Machine-learning estimates, not calculations

{"compound": "ScGe2(010)/KCl(110) junction", "method": "estimated r²SCAN+rVV10", "remark": "this method failed a lab check: work of separation", "work of separation [J/m²]": 0.37}
{"compound": "FeNi3(100)/SrAl4O7(110) junction", "method": "estimated r²SCAN+rVV10", "remark": "this method failed a lab check: work of separation", "work of separation [J/m²]": 1.6}
{"compound": "PrH2(110)/ThN(100) junction", "method": "estimated r²SCAN+rVV10", "work of separation [J/m²]": 1.34}
{"compound": "film of Cu(001) on tungsten carbide-structured MoC(10−10)", "method": "estimated r²SCAN+rVV10", "remark": "this method has passed no lab check, and failed one on pairs that react", "work of separation [J/m²]": 3.77}